Estimated by a model fitted to DFT

At the ML-predicted r2SCAN+rVV10 level, hexagonal TaB₂ (0001) covered by B35 CoSn (202̄1) shows a work of separation of 3.9 J/m².

According to ML-predicted r2SCAN+rVV10, face-centered cubic Al (100) covered by pyrite CuS₂ (100) has a work of separation of 1.7 J/m².

According to ML-predicted r2SCAN+rVV10, Pm-3m FeNi3(111) on I4/mmm NbPd3(112) has a work of separation of 4.2 J/m².

At the ML-predicted r2SCAN+rVV10 level, Zn (0001)/TaN-ended Ta₂N (112̄1) (ε-Fe2N type) (remark: this method has passed no lab check, and failed one on pairs that react) shows a work of separation of 2.6 J/m².

At the ML-predicted r2SCAN+rVV10 level, hexagonal close-packed Os (0001) covered by hexagonal La (0001) shows a work of separation of 3.7 J/m².

At the ML-predicted r2SCAN+rVV10 level, CoAl (110)/Nb₂O₅ (110) (B-type pentoxide type) (remark: this method failed a lab check: a work of adhesion's change between two substrates) shows a work of separation of 1.2 J/m².

At the ML-predicted r2SCAN+rVV10 level, body-centered cubic Ta (100) covered by α-V₃S (100) shows a work of separation of 4.7 J/m².

According to ML-predicted r2SCAN+rVV10, cubic Y₂O₃ (110) covered by CsCl-type ErMg (110) (remark: this method failed a lab check: work of separation) has a work of separation of 1.9 J/m².

According to ML-predicted r2SCAN+rVV10, tetragonal Na₂HgO₂ (001) covered by hexagonal MoP (101̄1) (remark: this method failed a lab check: work of separation) has a work of separation of 1.4 J/m².

According to ML-predicted r2SCAN+rVV10, monoclinic CoGe (110) covered by cubic FeCo (110) has a work of separation of 3.8 J/m².

According to ML-predicted r2SCAN+rVV10, Fm-3m BaF2(111) on F-43m BeSe(111)A has a work of separation of 0.7 J/m².

At the ML-predicted r2SCAN+rVV10 level, tetragonal CuBSe₂ (110) covered by tetragonal CuAl₂ (101) (remark: this method failed a lab check: work of separation) shows a work of separation of 1.1 J/m².

At the ML-predicted r2SCAN+rVV10 level, Pb (111)/Ni₂Si (101) (Co2Si type) (remark: this method has passed no lab check, and failed one on pairs that react) shows a work of separation of 1.8 J/m².

At the ML-predicted r2SCAN+rVV10 level, orthorhombic NbB (001) covered by FeB-type ZrGe (110) shows a work of separation of 3.6 J/m².

At the ML-predicted r2SCAN+rVV10 level, cubic YZn (110) covered by cubic Mo₃Ga (100) shows a work of separation of 3.3 J/m².

According to ML-predicted r2SCAN+rVV10, cubic GaP (110) covered by body-centered cubic K (100) (remark: this method failed a lab check: work of separation) has a work of separation of 0.8 J/m².